These calculated values have been blurred a little, so none is exact.

With the approximate HSE06 functional, the charge-state transition level (2+/+) referenced to the VBM for Si on In's site next to interstitial O in bixbyite In2O3 (Ia-3) works out to about 1.20 eV.
Next is Hf on Y's site next to interstitial O in cubic Y2O3 (Ia-3), where approximate HSE06 puts the charge-state transition level (2+/+) referenced to the VBM at 0.82 eV.
Here the charge-state transition level (0/-) referenced to the VBM for carbon substituting for nitrogen next to calcium substituting for aluminum in AlN (aluminum nitride) is given by approximate r²SCAN as about -0.05 eV.
The predicted charge-state transition level (+/0) referenced to the VBM for lithium substituting for zinc in InGaZnO4 (IGZO) (P2/m, long-range-ordered alloy), using approximate PBE0, is about 0.38 eV.
Evaluating the charge-state transition level (-/2-) referenced to the VBM for gallium substituting for silicon next to vanadium substituting for silicon in 4H-silicon carbide with approximate HSE06 gives about 2.76 eV.
For a system consisting of Nb on Zr's site next to Sr on Zr's site in monoclinic ZrO2 (P21/c) (remark: the host may rearrange around Nb_Zr–Sr_Zr(+1)), the approximate HSE06 charge-state transition level (+/-) referenced to the VBM is 0.7 eV.
Evaluating the charge-state transition level (+/0) referenced to the VBM for nitrogen substituting for phosphorus next to silicon substituting for indium in InP (indium phosphide) (remark: at or just beyond a band edge in HSE06) with approximate r²SCAN gives about 1.19 eV.
The entry for Na on Sn's site next to interstitial H in α-SnO (P4/nmm) (remark: at or just beyond a band edge in HSE06) records the approximate r²SCAN charge-state transition level (0/2-) referenced to the VBM as 0.34 eV.
